Approximate values from a learned model:

Compound; Space group; System; Method; Defect formation enthalpy ΔHf [eV]
orthorhombic BiAsS3; Pnma, #62; V_{S}^{0}, sulfur chemical potential at its upper limit; ML-r²SCAN+rVV10; 1.2
cubic Al2Zr3N; P4132, #213; V_{Zr}^{0}, zirconium chemical potential at its upper limit; ML-r²SCAN; 3.3
monoclinic TiCoLu2O6; P21/c, #14; V_{O}^{0}, oxygen chemical potential at its upper limit; ML-r²SCAN+U; 6.3
triclinic SnSr3O4; P-1, #2; V_{Sn}^{0}, tin chemical potential at its upper limit; ML-r²SCAN; 2.8
CaSiN2; Pna21; neutral N vacancy, N-rich; ML-r²SCAN; 5.0
hexagonal WMo3C4; P-6m2, #187; V_{C}^{0}, carbon chemical potential at its upper limit; ML-r²SCAN; 1.9
HfTe; R-3m; neutral Hf vacancy, Hf-rich; ML-r²SCAN+rVV10; 1.5
Zn11Se10; P-4m2; neutral Se vacancy, Se-rich; ML-r²SCAN; 3.5